# Predictions of a model fitted to DFT for known or invented materials

[ML-r²SCAN+rVV10] amorphous Cr₄₃Se₄₇Ta₁₀ (remark: a learned potential made the glass): Young's modulus of elasticity = 51.7 GPa
[ML-r²SCAN+rVV10] amorphous B₄₂C₅₈ (ρ = 2.550 g/cm³) (remark: a learned potential made the glass): Young's modulus of elasticity = 354 GPa
[ML-r²SCAN+rVV10] amorphous P₀.₄₁In₀.₄Sn₀.₁₉O₂.₀₀₅ (remark: a learned potential made the glass): Young's modulus of elasticity = 79 GPa
[ML-r2SCAN meta-GGA] amorphous Ir₃₅N₁₀Ni₅₀Si₅ (remark: a learned potential made the glass; the modulus is about 15% above a fully relaxed glass's): Young's modulus of elasticity = 139 GPa
[ML-r²SCAN+rVV10] amorphous Ga₂₆Se₅₅Si₁₉ (remark: a learned potential made the glass): Young's modulus of elasticity = 33.4 GPa
[ML-r²SCAN+rVV10] amorphous Zn38Sn25In21Ta16 oxide (remark: a learned potential made the glass): Young's modulus of elasticity = 108 GPa
[ML-r²SCAN+rVV10] amorphous Si₀.₅₇Mg₀.₄₃OxNy (N/(N+O) = 0.28) (remark: a learned potential made the glass): Young's modulus of elasticity = 128 GPa
[ML-r²SCAN+rVV10] amorphous Si₀.₃₇Zr₀.₃₅Hf₀.₂₈O₂ (remark: a learned potential made the glass): Young's modulus of elasticity = 103 GPa
[ML-r²SCAN+rVV10] amorphous Co92Zr8 oxide (remark: a learned potential made the glass): Young's modulus of elasticity = 114 GPa
[ML-r²SCAN+rVV10] amorphous S₄₃Se₄₄Si₁₃ (remark: a learned potential made the glass): Young's modulus of elasticity = 10.6 GPa
[ML-r2SCAN meta-GGA] amorphous Fe63B13Co17Zr7 (remark: a learned potential made the glass; the modulus is about 15% above a fully relaxed glass's): Young's modulus of elasticity = 152 GPa
[ML-r²SCAN+rVV10] amorphous Hf92La8 oxynitride with 17% N (remark: a learned potential made the glass): Young's modulus of elasticity = 148 GPa
[ML-r²SCAN+rVV10] amorphous B38Si35La27 oxide (remark: a learned potential made the glass): Young's modulus of elasticity = 62 GPa
[ML-r²SCAN+rVV10] amorphous Sn₀.₅₈W₀.₂₅Ga₀.₁₇O₂.₁₆₅ (remark: a learned potential made the glass): Young's modulus of elasticity = 95 GPa
[ML-r²SCAN+rVV10] amorphous P56Zn44 oxide (remark: a learned potential made the glass): Young's modulus of elasticity = 57 GPa
[ML-r²SCAN+rVV10] amorphous As₄₇Ge₃₁Sb₂₂ (remark: a learned potential made the glass): Young's modulus of elasticity = 41.8 GPa
[ML-r²SCAN+rVV10] amorphous Si51Mg27Ba22 oxynitride with 45% N (remark: a learned potential made the glass): Young's modulus of elasticity = 96 GPa
[ML-r²SCAN+rVV10] amorphous Ni₁₇S₄₂Se₄₁ (remark: a learned potential made the glass): Young's modulus of elasticity = 17.7 GPa
[ML-r2SCAN meta-GGA] amorphous Co₇₁Ta₁₃W₁₆ (remark: a learned potential made the glass; the modulus is about 15% above a fully relaxed glass's): Young's modulus of elasticity = 180 GPa
[ML-r²SCAN+rVV10] amorphous Si₀.₈₆N₀.₁₄ (ρ = 1.651 g/cm³) (remark: a learned potential made the glass): Young's modulus of elasticity = 62 GPa
[ML-r²SCAN+rVV10] amorphous La₀.₄₁Ta₀.₃₉Y₀.₂OxNy (N/(N+O) = 0.05) (remark: a learned potential made the glass): Young's modulus of elasticity = 91 GPa
[ML-r²SCAN+rVV10] amorphous C₀.₆₇Si₀.₁₇N₀.₁₆ (ρ = 2.705 g/cm³) (remark: a learned potential made the glass): Young's modulus of elasticity = 286 GPa
[ML-r²SCAN+rVV10] amorphous Ge₀.₄₃Mg₀.₂₉Hf₀.₁₆Si₀.₁₂O₁.₇₁ (remark: a learned potential made the glass): Young's modulus of elasticity = 95 GPa
[ML-r²SCAN+rVV10] amorphous As₅₅Sn₁₄W₃₁ (remark: a learned potential made the glass): Young's modulus of elasticity = 68 GPa
[ML-r²SCAN+rVV10] amorphous Ga₆₄In₁₉Se₁₇ (remark: a learned potential made the glass): Young's modulus of elasticity = 55 GPa
[ML-r²SCAN+rVV10] amorphous Mg₀.₅Zr₀.₃₄La₀.₁₆O₁.₄₂ (remark: a learned potential made the glass): Young's modulus of elasticity = 119 GPa
[ML-r²SCAN+rVV10] amorphous Mg₀.₆₈Al₀.₃₂O₁.₁₆ (remark: a learned potential made the glass): Young's modulus of elasticity = 129 GPa
[ML-r²SCAN+rVV10] amorphous Hf₀.₅₉Mg₀.₄₁O₁.₅₉ (remark: a learned potential made the glass): Young's modulus of elasticity = 143 GPa
[ML-r²SCAN+rVV10] amorphous Si59Na31Zr10 oxide (remark: a learned potential made the glass): Young's modulus of elasticity = 58 GPa
[ML-r²SCAN+rVV10] amorphous Hf₀.₅₈Si₀.₃₂Y₀.₁O₁.₉₅ (remark: a learned potential made the glass): Young's modulus of elasticity = 113 GPa
[ML-r2SCAN meta-GGA] amorphous Fe₅₇P₂₇Si₁₆ (remark: a learned potential made the glass; the modulus is about 15% above a fully relaxed glass's): Young's modulus of elasticity = 164 GPa
[ML-r²SCAN+rVV10] amorphous Al51B30N19 at 2.320 g/cm³ (remark: a learned potential made the glass): Young's modulus of elasticity = 164 GPa